Neither calculated nor measured, every value below is a machine-learned model's estimate of what the named method would find. Some random noise has been added.

If you need the pairing energy (energy cost of separating the pair) for neutral defects for the magnesium-chromium pair (Mg_Si–Cr_i) in 4H-silicon carbide (#186), surrogate DFT-HSE06 gives about 3.6 eV.
System: the V_Si-Ru_i associate in zinc-blende SiC; functional: surrogate DFT-HSE06; association energy (isolated defects minus complex) for neutral pair from neutral constituents: about 9.03 eV.
Here the E_bind (energy released on pairing) for neutral pair from neutral constituents for the Fe_Al-V_Al complex in θ-alumina (C2/m) is given by surrogate DFT-HSE06 as 2.3 eV.
The surrogate DFT-HSE06 prediction for the pairing energy for neutral pair from neutral constituents (energy cost of separating the pair) of a pair made of O-site As and Ce-site Li in ceria (cerium(IV) oxide) is 4.11 eV.
Within surrogate DFT-HSE06, the binding energy (drop in energy from two distant neutral defects to one neutral pair) for Ta at a site normally held by Mo and substitutional Bi on the Se site on neighbouring sites in 1L MoSe2 comes to 0.6 eV.
